Learned estimates of DFT results for possibly hypothetical materials (not calculations):

| Crystal | Space group | System | Functional | Defect formation energy [eV] |
|---|---|---|---|---|
| InGeS3 | P-31m, #162 | neutral sulfur vacancy, at the S-rich extreme | ML-HSE06+D3 | 1.78 |
| Pb5Rh4 | C2/m, #12 | neutral rhodium vacancy, at the Rh-rich extreme | ML-r2SCAN meta-GGA | 0.27 |